Estimates for ideal, clean interfaces

When body-centered cubic Ta(110)/cubic BP(100) is calculated with ML-predicted r2SCAN+rVV10 (remark: this method failed a lab check: work of separation), the work of separation is 4.4 J m⁻².

When CsCl-type HoRh(110)/monoclinic BaBiO₃(101̄) is calculated with ML-predicted r2SCAN+rVV10 (remark: this method failed a lab check: work of separation), the work of separation is 3.6 J m⁻².

When hexagonal Co(0001)/hexagonal Y₅Ge₃(0001) is calculated with ML-predicted r2SCAN+rVV10, the work of separation is 2.9 J m⁻².

We ran ML-predicted r2SCAN+rVV10 on orthorhombic TlF(100)/hexagonal ZnO(101̄0) and found that its work of separation is 0.6 J m⁻².

We ran ML-predicted r2SCAN+rVV10 on cubic TaIr₃(111)/cubic CsPbF₃(110) (remark: this method failed a lab check: work of separation) and found that its work of separation is 1.2 J m⁻².

We ran ML-predicted r2SCAN+rVV10 on I4/mmm TiGa3(112) on Pm-3m ZrIr3(110) and found that its work of separation is 4.5 J m⁻².

When Pm-3m NbRh3(110) on Pnnm CrB4(100) is calculated with ML-predicted r2SCAN+rVV10, the work of separation is 5.4 J m⁻².

When face-centered cubic Al(100)/rhombohedral NaInSe₂(011̄2) is calculated with ML-predicted r2SCAN+rVV10 (remark: this method failed a lab check: work of separation), the work of separation is 0.6 J m⁻².

We ran ML-predicted r2SCAN+rVV10 on body-centered cubic W(100)/cubic HfB₁₂(100) and found that its work of separation is 5.5 J m⁻².

When the interface between Hf(0001) and HfO₂(001) (tetragonal zirconia structure) is calculated with ML-predicted r2SCAN+rVV10 (remark: this method failed a lab check: a work of adhesion's change between two substrates), the work of separation is 2.4 J m⁻².

When monoclinic ZrTe₃(001)/B3 BeTe(100) is calculated with ML-predicted r2SCAN+rVV10 (remark: this method failed a lab check: work of separation), the work of separation is 0.4 J m⁻².

When NaCl-type GdSb(100)/tetragonal Ti₅Si₄(001) is calculated with ML-predicted r2SCAN+rVV10, the work of separation is 2 J m⁻².

We ran ML-predicted r2SCAN+rVV10 on tetragonal AgInSe₂(103)/rhombohedral MgPSe₃(0001) and found that its work of separation is 0.2 J m⁻².

When Im-3m Mo(110) on R-3m RbHoSe2(10-14) is calculated with ML-predicted r2SCAN+rVV10 (remark: this method failed a lab check: work of separation), the work of separation is 1.4 J m⁻².

When tetragonal FePd(101)/zircon-type CaCrO₄(100) is calculated with ML-predicted r2SCAN+rVV10 (remark: this method failed a lab check: work of separation), the work of separation is 1.1 J m⁻².

When hexagonal Tm(101̄1)/tetragonal Mo₃B₂(201) is calculated with ML-predicted r2SCAN+rVV10, the work of separation is 3.8 J m⁻².

When P63/mmc Re(0001) on I41md TaAs(001) is calculated with ML-predicted r2SCAN+rVV10, the work of separation is 5.3 J m⁻².

We ran ML-predicted r2SCAN+rVV10 on the interface between Zn(0001) and MoN(101̄1) (δ-MoN type) (remark: this method has passed no lab check, and failed one on pairs that react) and found that its work of separation is 2.2 J m⁻².

When CaFe2O4-type SrY₂O₄(001)/monoclinic TiS₃(001) is calculated with ML-predicted r2SCAN+rVV10, the work of separation is 0.5 J m⁻².

When tetragonal Ta₅Ge₃(110)/chalcopyrite AgInTe₂(110) is calculated with ML-predicted r2SCAN+rVV10 (remark: this method failed a lab check: work of separation), the work of separation is 2.1 J m⁻².

We ran ML-predicted r2SCAN+rVV10 on Pmn21 TaIrTe4(001) on Pnnm Bi2O2S(110) (remark: this method failed a lab check: work of separation) and found that its work of separation is 0.4 J m⁻².

We ran ML-predicted r2SCAN+rVV10 on D0a Cu₃Al(021)/hexagonal ZrNi₃(101̄0) and found that its work of separation is 4.2 J m⁻².

We ran ML-predicted r2SCAN+rVV10 on hexagonal Zn(101̄0)/B1 NdTe(100) and found that its work of separation is 1.2 J m⁻².

When P6/mmm LaGa2(0001) on P63/mmc SrCuAs(0001) is calculated with ML-predicted r2SCAN+rVV10 (remark: this method failed a lab check: work of separation), the work of separation is 1.2 J m⁻².

We ran ML-predicted r2SCAN+rVV10 on orthorhombic Ni₂Si(100)/monoclinic NbSb₂(001) and found that its work of separation is 3.4 J m⁻².

We ran ML-predicted r2SCAN+rVV10 on CuAu-I-type MnPt(110)/monoclinic TiO(201̄) and found that its work of separation is 2.8 J m⁻².

When Pm-3m VRh3(100) on R-3m BaTiF6(10-10) is calculated with ML-predicted r2SCAN+rVV10 (remark: this method failed a lab check: work of separation), the work of separation is 0.6 J m⁻².

We ran ML-predicted r2SCAN+rVV10 on tetragonal HfSiS(001)/hexagonal Re(0001) and found that its work of separation is 1.9 J m⁻².

We ran ML-predicted r2SCAN+rVV10 on tetragonal Hf₂Si(001)/hexagonal VB₂(101̄2) and found that its work of separation is 4.7 J m⁻².